- Ta3Cu3As [Fd-3m], Cu and Ta on each other's sites, charge: 0: ML-DFT (r2SCAN) formation energy of a close antisite pair 1.35 eV
- BaSr3Ti4O12 [I4mm], Ba and Sr on each other's sites, charge: 0: ML-DFT (r2SCAN) formation energy of a close antisite pair -0.04 eV